# Values estimated by a neural network for known or invented materials (not first-principles results)

Compound; Functional; Remark; n-type Schottky barrier [eV]
titanium disilicide (021) (Cmcm) deposited on cubic strontium fluoride (111); ML-r²SCAN+rVV10 with HSE06 band edges; this method failed a lab check; 3.0
fluorite-type PtIn2(111) deposited on cubic zinc sulfide (110); ML-r²SCAN+rVV10 with HSE06 band edges; this method failed a lab check; 1.7
hexagonal molybdenum phosphide (10-10) deposited on t-ZrO2(101); ML-r²SCAN+rVV10 with HSE06 band edges; this method failed a lab check; 1.9
cubic YPd3(110) deposited on rhombohedral ZnPdF6(01-12); ML-r²SCAN+rVV10 with HSE06 band edges; this method failed a lab check; 0.6
P6222 NbSi2(10-11) on F-43m BeS(100); ML-r²SCAN+rVV10 with HSE06 band edges; this method failed a lab check; 1.9
orthorhombic chrome carbide (001) deposited on triclinic magnesium pyrovanadate (001); ML-r²SCAN+rVV10 with HSE06 band edges; this method failed a lab check; 0.5
C49 zirconium disilicide (010) deposited on bixbyite holmium oxide (100); ML-r²SCAN+rVV10 with HSE06 band edges; "this method failed a lab check; 4f levels left out"; 1.5
monoclinic niobium triselenide (001) deposited on orthorhombic perovskite barium titanate (010); ML-r²SCAN+rVV10 with HSE06 band edges; this method failed a lab check; 0.7
tetragonal TiAlN2(110) [rock salt (100)] deposited on cubic lead sulfide (110); ML-r²SCAN+rVV10 with HSE06 band edges; this method failed a lab check; -0.6
tetragonal Zr5Te4(100) deposited on tetragonal InGaSb2(100) [zincblende (110)]; ML-r²SCAN+rVV10 with HSE06 band edges; this method failed a lab check; 0.0
hexagonal NdGa2(10-11) deposited on monoclinic zirconia(110); ML-r²SCAN+rVV10 with HSE06 band edges; "this method failed a lab check; 4f levels left out"; 1.1
fcc copper(111) deposited on cubic indium arsenide (110); ML-r²SCAN+rVV10 with HSE06 band edges; this method failed a lab check; -0.4
Fm-3m Rh2P(110) on I222 Ag2BaSnS4(100); ML-r²SCAN+rVV10 with HSE06 band edges; this method failed a lab check; 1.1
I4/mcm Hf2Si(101) on 4H SiC(11-20); ML-r²SCAN+rVV10 with HSE06 band edges; this method failed a lab check; 1.5
monoclinic Pd5B2(201) deposited on rhombohedral antimony telluride (0001); ML-r²SCAN+rVV10 with HSE06 band edges; this method failed a lab check; -0.1
antifluorite dirhodium phosphide (111) deposited on hexagonal tungsten diselenide (0001); ML-r²SCAN+rVV10 with HSE06 band edges; this method failed a lab check; 0.6